# A fitted model's guesses for materials that may not exist (not simulated directly)

When Br2Gd3IO3 in Ima2 is calculated with ML-r2SCAN+U (remark: without LO-TO splitting), the highest zone-center phonon frequency is 573 cm-1.